Machine-learning estimates, not calculations

{"compound": "P63/mmc Nb2AlC(0001) on Fd-3m ZrMo2(111)", "method": "surrogate r2SCAN+rVV10", "ideal work of separation [J m-2]": 5.94}